Surrogate-model predictions:

Q: What does ML-r2SCAN give for La$_2$PdGe [P2$_1$/m]?
A: The ΔE$_f$ with SOC is -0.90 eV/atom.

Task: estimate the ML-r2SCAN result for Mo$_4$PtC$_2$ [Cmcm].
Answer: energy by which FM order is favored over the best competing order -2 meV per magnetic atom

Task: estimate the ML-r2SCAN+rVV10 and r2SCAN result for CsSb5S8 [Cm].
Answer: largest shear piezoelectric strain coefficient 48 pC/N

Q: What does ML-r2SCAN+SOC give for Ca$_3$Hf$_2$TiO$_9$ [C2]?
A: The electronic band gap at the r2SCAN+SOC level is 3.57 eV.